Compound & Space group & Theory & m_h [m₀] \\
\hline
In7BO12 & C2/c & ML-r2SCAN & 6.2 \\
Fr2ZnO2 & I4/mmm & ML-r2SCAN+rVV10 & 2.79 \\
Cs2(SeH)F & P2_1/m & ML-r2SCAN & 3.17 \\
C14H16SnN10O8 & P-1 & ML-r2SCAN+rVV10 & 11.3 \\